Rough figures, taken from calculations and perturbed at random

Q: What does approximate HSE06 give for an O_{P}-Zn_{Ga} pair in zinc-blende GaP (F-43m)?
A: The E_bind ((O_{P}–Zn_{Ga})^{0} from O_{P}^{+} + Zn_{Ga}^{-}, energy cost of separating the pair) is 0.66 eV.

Task: estimate the approximate HSE06 result for a C_{O}-Zn_{Ga} pair in monoclinic Ga2O3.
Answer: E_bind (neutral defects, energy cost of separating the pair) 1.77 eV